Values estimated by a neural network for real and hypothetical materials.

Ba$_7$CaZn$_7$C$_7$O$_{21}$F$_{16}$ in P$\bar{1}$, no. 2; ML-HSE06; estimated band-gap energy: 6.63 eV
Sm3Ta3N8 in P21/c; ML-HSE06 (remark: 4f levels left out); estimated band-gap energy: 1.20 eV
Y$_4$PdSe$_2$O in Cmm2, no. 35; ML-HSE06; estimated band-gap energy: 0.00 eV
Cs$_2$NaSbBr$_6$ in Fm$\bar{3}$m, no. 225; ML-HSE06; estimated band-gap energy: 3.25 eV
Cu2MoO5 in P21/c; ML-HSE06; estimated band-gap energy: 3.35 eV
Ni2GaTe2S in Cc; ML-HSE06; estimated band-gap energy: 0.57 eV
La$_2$Cu$_2$Tl in C2, no. 5; ML-HSE06; estimated band-gap energy: 0.00 eV
K$_2$FeSiO$_4$ in Pmn2$_1$, no. 31; ML-HSE06; estimated band-gap energy: 3.11 eV
C$_{11}$H$_{13}$ClBr$_2$O in P$\bar{1}$, no. 2; ML-HSE06; estimated band-gap energy: 4.48 eV
Gd$_2$(CO$_3$)$_3$ in I2$_1$3, no. 199; ML-HSE06; estimated band-gap energy: 7.33 eV
AgPtSe$_2$ in I4/mcm, no. 140; ML-HSE06; estimated band-gap energy: 0.00 eV
H$_7$C$_4$N$_{10}$ in P4/mmm, no. 123; ML-HSE06; estimated band-gap energy: 3.06 eV
SrLaAgTe$_2$S in Cmcm, no. 63; ML-HSE06; estimated band-gap energy: 1.63 eV
Tl$_2$SnPaBr$_8$ in P4/mbm, no. 127; ML-HSE06; estimated band-gap energy: 2.88 eV
CsRb$_3$InMn$_2$ZrSbO$_{12}$ in P3m1, no. 156; ML-G0W0 with spin-orbit coupling; estimated band-gap energy: 3.93 eV
RbEuW$_2$O$_8$ in C2/c, no. 15; ML-HSE06; estimated band-gap energy: 3.60 eV
Cs2SiH6 in Fm-3m; ML-HSE06; estimated band-gap energy: 3.35 eV
BaTa6ZnSnO19 in Ibam; an ML model of an optimally tuned hybrid with spin-orbit coupling; estimated band-gap energy: 4.74 eV
C$_{12}$Cs$_{11}$ClO in Cc, no. 9; ML-HSE06; estimated band-gap energy: 3.02 eV
TiGa$_3$Ru$_2$O$_{10}$ in Cm, no. 8; ML-HSE06; estimated band-gap energy: 1.49 eV
Lu$_2$CrO$_3$Cl$_3$ in P2$_1$/m, no. 11; ML-DD-RSH-CAM with spin-orbit coupling; estimated band-gap energy: 5.62 eV
MgAs$_2$Br$_2$ in R$\bar{3}$m, no. 166; ML-HSE06; estimated band-gap energy: 1.91 eV
Zr2CeYS6 in P21/c; ML-HSE06; estimated band-gap energy: 0.55 eV
La$_8$W$_7$O$_{24}$S in P1, no. 1; ML-HSE06; estimated band-gap energy: 1.57 eV
TlHfF$_5$ in P2$_1$/c, no. 14; ML-HSE06; estimated band-gap energy: 6.03 eV
Na$_3$C$_7$H$_2$ in P321, no. 150; ML-HSE06; estimated band-gap energy: 0.00 eV
Rb8CuIn11 in R-3c; ML-DD-r2SCANH with r2SCAN's spin-orbit coupling; estimated band-gap energy: 0.89 eV
AlCo$_2$Pd$_3$ in Cmmm, no. 65; ML-HSE06; estimated band-gap energy: 0.00 eV
GaPO3S in P4/nbm; ML-HSE06; estimated band-gap energy: 4.55 eV
Ag$_3$GaSn$_2$ in Imm2, no. 44; ML-HSE06; estimated band-gap energy: 0.00 eV
RbAlAs$_2$S$_5$ in P1, no. 1; ML-HSE06 with spin-orbit coupling; estimated band-gap energy: 2.74 eV
LaCO in C2/m, no. 12; ML-GW (G0W0@r2SCAN); estimated band-gap energy: 5.19 eV